Surrogate-model predictions

formula & space group & system & theory & result \\
\hline
polar orthorhombic HfO2 & Pca21 & Ti_Hf-Fe_i pair & estimated HSE06 & binding energy of the 0 complex 0.61 eV \\
4H-SiC & - & Ge on C's site next to interstitial Ni & ML-estimated HSE06 & pair binding energy for a Fermi level at mid-gap 0.27 eV \\
monoclinic ZrO2 & P21/c & F_O substitutional defect as a nearest neighbour of a single Zr interstitial & ML-HSE06 & fixed-charge binding energy for F_O(0) + Zr_i(-1) → F_O–Zr_i(-1) 0.86 eV \\
wurtzite GaN & - & one Cu atom in an interstitial position next to substitutional Se on the N site & surrogate HSE06 & binding energy (positive if they attract) (Se_N(+1) + Cu_i(-1) → Se_N–Cu_i(0)) 0.85 eV \\